Surrogate-model predictions

* Ba2Nb5O9(001) [P4/mmm]/GeSe(100) [Pnma] junction: ML-estimated r2SCAN+rVV10 (remark: this method failed a lab check: work of separation) work per unit area to separate the interface into two free surfaces 0.93 J/m2
* Nb3Ge(111) [Pm-3n]/Nb3Sn(100) [Pm-3n] junction: ML-estimated r2SCAN+rVV10 work per unit area to separate the interface into two free surfaces 4.08 J/m2
* P63/mmc WB2(0001) on P63/mmc Lu(10-10): ML-estimated r2SCAN+rVV10 work per unit area to separate the interface into two free surfaces 4.08 J/m2
* TiAlN2(110) [P4/mmm] [rock salt (100)]/ZnGa2O4(100) [Fd-3m] junction: ML-estimated r2SCAN+rVV10 (remark: this method failed a lab check: work of separation) work per unit area to separate the interface into two free surfaces 2.88 J/m2
* TaB(010) [Cmcm]/Zr(0001) [P63/mmc] junction: ML-estimated r2SCAN+rVV10 work per unit area to separate the interface into two free surfaces 5.07 J/m2
* Cu3Au(110) [Pm-3m]/CoS2(100) [Pa-3] junction: ML-estimated r2SCAN+rVV10 work per unit area to separate the interface into two free surfaces 1.73 J/m2
* NbN(10-10) [P-6m2]/Ho2O3(110) [Ia-3] junction: ML-estimated r2SCAN+rVV10 (remark: this method failed a lab check: work of separation) work per unit area to separate the interface into two free surfaces 1.41 J/m2
* Ga3PO7(11-20) [R3m]/BaMg2Bi2(10-11) [P-3m1] junction: ML-estimated r2SCAN+rVV10 work per unit area to separate the interface into two free surfaces 2.05 J/m2